A fitted model's guesses (not simulated directly).

| compound | functional | n-type barrier height [eV] |
|---|---|---|
| osmium(0001) on top of matlockite-type lanthanum oxybromide (001) | ML-r2SCAN+rVV10 with HSE06 band edges | 1.73 |
| tin(100) on top of lithiophosphate-type lithium phosphate (110) | ML-r2SCAN+rVV10 with HSE06 band edges | 4.87 |
| cadmium(0001) on top of zircon-type zirconium silicate (101) | ML-r2SCAN+rVV10 with HSE06 band edges | 2.61 |
| Al(001) on Hf-ended SrHfO3(010) (orthorhombic perovskite structure) | ML-r2SCAN+rVV10 with HSE06 band edges | 1.74 |
| rhenium(0001) on top of silicon carbide (110) (zinc blende type) | ML-r2SCAN+rVV10 with HSE06 band edges | 0.61 |
| rhodium(111) on top of gallium oxide (0001) (corundum type) | ML-r2SCAN+rVV10 with HSE06 band edges | 2.14 |
| Na(110) on Al2O3(0001) (corundum structure) | ML-r2SCAN+rVV10 with HSE06 band edges | 3.02 |
| aluminum(111) on top of rock salt-type lithium chloride (001) | ML-r2SCAN+rVV10 with HSE06 band edges | 3.80 |